Learned estimates of DFT results (not calculations):

We ran ML-DFT (r2SCAN) on amorphous Fe-Co-P (14 at.% Co and 14 at.% P, balance Fe) (remark: a learned potential made the glass) and found that its per-atom formation energy is -0.06 eV atom⁻¹. When amorphous La-P-B-Si (19 at.% P, 17 at.% B and 9 at.% Si, balance La) is calculated with ML-DFT (r2SCAN) (remark: a learned potential made the glass), the per-atom formation energy is -0.69 eV atom⁻¹. When amorphous tin indium magnesium tungsten oxide (In/(Sn+In+Mg+W) = 0.18, Mg/(Sn+In+Mg+W) = 0.08, W/(Sn+In+Mg+W) = 0.05) is calculated with ML-r²SCAN+rVV10 (remark: a learned potential made the glass), the per-atom formation energy is -1.85 eV atom⁻¹. We ran ML-r²SCAN+rVV10 on amorphous SiAlBON (28.8 at.% Si, 4.7 at.% Al, 2.9 at.% B, 52.1 at.% O and 11.4 at.% N) (remark: a learned potential made the glass) and found that its per-atom formation energy is -2.54 eV atom⁻¹. When amorphous Si29Ti27Al24P20 oxide is calculated with ML-r²SCAN+rVV10 (remark: a learned potential made the glass), the per-atom formation energy is -2.98 eV atom⁻¹. When amorphous zinc silicon tin oxide (Si/(Zn+Si+Sn) = 0.28, Sn/(Zn+Si+Sn) = 0.28) is calculated with ML-r²SCAN+rVV10 (remark: a learned potential made the glass), the per-atom formation energy is -2.07 eV atom⁻¹. When amorphous titanium niobium lanthanum oxide (Nb/(Ti+Nb+La) = 0.35, La/(Ti+Nb+La) = 0.08) is calculated with ML-r²SCAN+rVV10 (remark: a learned potential made the glass), the per-atom formation energy is -3.18 eV atom⁻¹. When amorphous SiAlON (33 at.% Si, 4.9 at.% Al, 39.1 at.% O and 22.9 at.% N) is calculated with ML-r²SCAN+rVV10 (remark: a learned potential made the glass), the per-atom formation energy is -2.18 eV atom⁻¹. When amorphous aluminum zirconium titanium magnesium oxide (Zr/(Al+Zr+Ti+Mg) = 0.14, Ti/(Al+Zr+Ti+Mg) = 0.1, Mg/(Al+Zr+Ti+Mg) = 0.05) is calculated with ML-r²SCAN+rVV10 (remark: a learned potential made the glass), the per-atom formation energy is -3.29 eV atom⁻¹. When amorphous Te-Se-Ge (27 at.% Se and 23 at.% Ge, balance Te) is calculated with ML-r²SCAN+rVV10 (remark: a learned potential made the glass), the per-atom formation energy is -0.02 eV atom⁻¹. When amorphous tin aluminum germanium indium oxide (Al/(Sn+Al+Ge+In) = 0.33, Ge/(Sn+Al+Ge+In) = 0.24, In/(Sn+Al+Ge+In) = 0.08) is calculated with ML-r²SCAN+rVV10 (remark: a learned potential made the glass), the per-atom formation energy is -2.16 eV atom⁻¹. We ran ML-r²SCAN+rVV10 on amorphous Al79Zr9Hf6Si6 oxide (remark: a learned potential made the glass) and found that its per-atom formation energy is -3.29 eV atom⁻¹. We ran ML-r²SCAN+rVV10 on amorphous S-Se-As-Hf (23 at.% Se, 21 at.% As and 9 at.% Hf, balance S) (remark: a learned potential made the glass) and found that its per-atom formation energy is -0.27 eV atom⁻¹. We ran ML-r²SCAN+rVV10 on amorphous Si-Zn-Te-S (17 at.% Zn, 15 at.% Te and 9 at.% S, balance Si) (remark: a learned potential made the glass) and found that its per-atom formation energy is -0.02 eV atom⁻¹. When amorphous Zr-Ta-Cu-Si (25 at.% Ta, 14 at.% Cu and 6 at.% Si, balance Zr) is calculated with ML-DFT (r2SCAN) (remark: a learned potential made the glass), the per-atom formation energy is 0.01 eV atom⁻¹. When amorphous hafnium tungsten oxide (Hf<sub>0.94</sub>W<sub>0.06</sub>O<sub>2.06</sub>) is calculated with ML-r²SCAN+rVV10 (remark: a learned potential made the glass), the per-atom formation energy is -3.60 eV atom⁻¹.